Throughout this document, values are a machine-learned model's estimates of what the named functional would produce, not calculations or measurements. Some random noise has been added.

Evaluating the E_bind (neutral pair from neutral constituents, > 0 is attractive) for Ag_{Ge}–Pdᵢ in α-Ge with estimated HSE gives about 1.08 eV.
Based on estimated r²SCAN, the solute segregation energy (energy with the dopant at its preferred interface site less that with it in the semiconductor) for the sodium interstitial in the interfacial region of ScGa₂/SiGe(001) (remark: an idealized interface) is estimated at -1.3 eV.
With the estimated r²SCAN functional, the segregation energy (energy change on moving the dopant from inside the semiconductor to its most stable interface site) for the TiZrO₄/Ge(001) heterointerface hosting an extra cobalt atom between lattice sites (remark: an idealized interface; a learned potential made the glass) works out to about -0.8 eV.
For a vacancy of N next to Ta on Ga's site in wurtzite GaN (P63mc), the binding energy (positive if they attract) (between neutral defects) at the estimated HSE level of theory is 0.85 eV.
